Surrogate-model predictions

Formula & Space group & Case & Functional & Remark & Result \\
\hline
wurtzite BeO & P63mc & Mg on Be's site next to interstitial K & ML-estimated HSE & - & binding energy (positive if they attract) (Mg_Be(0) + K_i(+1) → Mg_Be–K_i(+1)) 0.1 eV \\
anatase (titania) & - & N$_{O}$-P$_{Ti}$ associate & ML-estimated HSE & - & binding energy (positive if they attract) (N_O(-1) + P_Ti(+1) → N_O–P_Ti(0)) 0.62 eV \\
SiO2 & P3221 & vanadium migration by the interstitial mechanism, α-quartz, charge +1 & surrogate HSE & - & migration barrier 0.82 eV \\
cubic gallium(III) arsenide & - & Nb$_{Ga}$-Te$_{As}$ associate & ML-estimated HSE & - & binding energy (positive if they attract) (Nb_Ga(+1) + Te_As(+1) → Nb_Ga–Te_As(+2)) -0.21 eV \\
antiferrodistortive STO & - & Al$_{Sr}$-Zn$_{Ti}$ associate & surrogate HSE & - & binding energy (positive if they attract) (Al_Sr(+1) + Zn_Ti(-2) → Al_Sr–Zn_Ti(-1)) 0.18 eV \\
c-boron nitride & - & Ag$_{B}$-Si$_{B}$ associate & estimated HSE & - & binding energy (positive if they attract) (Ag_B(0) + Si_B(+1) → Ag_B–Si_B(+1)) 0.37 eV \\
fluorite CeO2 & - & Fe on Ce's site next to Li on Ce's site & surrogate HSE & - & binding energy (positive if they attract) (Fe_Ce(-2) + Li_Ce(-3) → Fe_Ce–Li_Ce(-5)) -0.39 eV \\
monoclinic zirconium dioxide & P2$_1$/c, no. 14 & Ti$_{Zr}$-Zr$_{O}$ associate & ML-HSE & - & binding energy (positive if they attract) (between neutral defects) 1.79 eV \\
bixbyite indium(III) oxide & Ia-3, no. 206 & F$_{i}$-O$_{i}$ associate & ML-predicted HSE & - & binding energy (positive if they attract) (between neutral defects) 0.77 eV \\
wurtzite AlN & P63mc & In on Al's site next to K on Al's site & ML-estimated HSE & shallow levels aren't counted & transition level above valence band (+2/+1) 0.29 eV \\
periclase (magnesia) & - & Cd$_{Mg}$-Sn$_{Mg}$ associate & estimated HSE & - & binding energy (positive if they attract) (between neutral defects) 0.18 eV \\
hexagonal lanthana & P-3m1, no. 164 & C$_{La}$-Sr$_{La}$ associate & ML-estimated HSE & - & binding energy (positive if they attract) (between neutral defects) 4.68 eV \\